Machine-learning estimates, not calculations

According to ML-predicted DFT-HSE06, Cuᵢ–Ca_Ga in beta-gallium oxide [C2/m, monoclinic] (remark: shallow levels aren't counted) has a (2+/+) charge transition level above the VBM of 0.3 eV.
At the ML-estimated DFT-HSE06 level, Naᵢ–Ge_Al in B3 aluminum arsenide (remark: shallow levels aren't counted) shows a (2+/0) charge transition level above the VBM of 1.83 eV.
At the ML-DFT-HSE06 level, V_La–La_O in hexagonal lanthanum oxide [P3̄m1, trigonal] (remark: shallow levels aren't counted) shows a (4+/2+) charge transition level above the VBM of 1.51 eV.
According to ML-DFT-HSE06, K_Si–Au_Si in diamond cubic silicon [Fd3̄m, cubic] (remark: shallow levels aren't counted) has a (+/0) charge transition level above the VBM of 0.38 eV.
At the ML-predicted DFT-HSE06 level, Ge_Al–As_N in wurtzite aluminum nitride [P6₃mc, hexagonal] (remark: shallow levels aren't counted) shows a (+/-) charge transition level above the VBM of 4.53 eV.
At the surrogate DFT-HSE06 level, Cᵢ–Lu_Hf in baddeleyite-type hafnium oxide (remark: shallow levels aren't counted) shows a (-/2-) charge transition level above the VBM of 3.86 eV.
According to ML-predicted DFT-HSE06, P_Mg–Ga_Mg in magnesium oxide (MgO) [Fm3̄m, cubic] (remark: shallow levels aren't counted) has a (2+/0) charge transition level above the VBM of 4.75 eV.
According to estimated DFT-HSE06, Coᵢ–K_Ge in germanium-I (remark: shallow levels aren't counted) has a (-/2-) charge transition level above the VBM of 0.63 eV.
At the surrogate DFT-HSE06 level, Fᵢ–W_Ga in IGZO (InGaZnO₄) [P2/m, monoclinic] (chemically ordered alloy) (remark: shallow levels aren't counted) shows a (+/0) charge transition level above the VBM of 2.89 eV.
According to estimated DFT-HSE06, Liᵢ–Si_B in cubic boron arsenide (remark: shallow levels aren't counted) has a (2+/0) charge transition level above the VBM of 1.58 eV.
According to ML-predicted DFT-HSE06, Oᵢ–Be_Si in alpha-quartz silica (remark: shallow levels aren't counted) has a (+/0) charge transition level above the VBM of 1.15 eV.
At the surrogate DFT-HSE06 level, Re_C–Ge_C in cubic diamond (carbon) (remark: shallow levels aren't counted) shows a (+/0) charge transition level above the VBM of 3.89 eV.
According to ML-estimated DFT-HSE06, Li_Al–B_Al in sapphire (alumina) (remark: shallow levels aren't counted) has a (0/-) charge transition level above the VBM of 1.43 eV.
According to ML-estimated DFT-HSE06, V_F–N_F in fluorite calcium fluoride (remark: shallow levels aren't counted) has a (-/2-) charge transition level above the VBM of 9.25 eV.
According to ML-DFT-HSE06, O_N–Ag_Si in beta-silicon nitride [P6₃/m, hexagonal] (remark: shallow levels aren't counted) has a (2-/4-) charge transition level above the VBM of 5.73 eV.
At the ML-DFT-HSE06 level, P on Si's site next to Ti on Si's site in Si2N2O [Cmc21] (remark: shallow levels aren't counted) shows a (-/2-) charge transition level above the VBM of 5.33 eV.
At the ML-DFT-HSE06 level, Crᵢ–Si_Sc in cubic scandium oxide (remark: shallow levels aren't counted) shows a (2+/+) charge transition level above the VBM of 3.71 eV.
At the ML-predicted DFT-HSE06 level, Mg on Be's site next to Sc on Be's site in wurtzite BeO [P63mc] (remark: shallow levels aren't counted) shows a (-/3-) charge transition level above the VBM of 9.01 eV.
According to surrogate DFT-HSE06, Nᵢ–Y_In in zinc-blende indium phosphide (remark: shallow levels aren't counted) has a (+/0) charge transition level above the VBM of 0.55 eV.
According to ML-predicted DFT-HSE06, Re_B–C_B in c-boron nitride (remark: shallow levels aren't counted) has a (0/-) charge transition level above the VBM of 4.87 eV.
According to ML-predicted DFT-HSE06, B on Al's site next to a vacancy of La in rhombohedral LaAlO3 [R-3c] (remark: shallow levels aren't counted) has a (0/-) charge transition level above the VBM of 0.74 eV.
At the ML-DFT-HSE06 level, Pt_Si–B_Si in zinc-blende Si₀.₅Ge₀.₅ (chemically ordered alloy) (remark: shallow levels aren't counted) shows a (0/-) charge transition level above the VBM of 0.37 eV.
According to ML-predicted DFT-HSE06, Ga on Sr's site next to In on Ti's site in tetragonal SrTiO3 [I4/mcm] (remark: shallow levels aren't counted) has a (+/0) charge transition level above the VBM of 0.4 eV.
According to surrogate DFT-HSE06, Zn_In–Ca_In in c-indium oxide (remark: shallow levels aren't counted) has a (0/-) charge transition level above the VBM of 1.35 eV.